Key facts about Ta0.4Ag3As0.6Se2S2
• ML-estimated band gap: 1.5 eV
Key facts about Ge0.703Si0.037V0.21O2
• ML-estimated band gap: 3.6 eV
Key facts about Sr0.6Ga0.4O2
• ML-estimated band gap: 3.7 eV
Key facts about Cs2SeI6
• ML-estimated band gap: 1.2 eV
Key facts about Sr2MgMoP4
• ML-estimated band gap: 2.0 eV
Key facts about Sn0.05Pt0.95F4
• ML-estimated band gap: 2.5 eV
Key facts about SnHgCu2Se2S2 [C2, monoclinic]
• ML-estimated band gap: 0.60 eV
Key facts about SnCu3LiTe4
• ML-estimated band gap: 0.78 eV